Rough figures, taken from calculations and perturbed at random

We ran approximate HSE06 on a pair made of nitrogen replacing oxygen and scandium replacing hafnium (N_O–Sc_Hf) in ferroelectric orthorhombic hafnia (remark: the host may rearrange around N_O–Sc_Hf(+4); N_O–Sc_Hf(+4) may not be converged) and found that its transition level ε(+4/+3) measured from the VBM is 1.14 eV.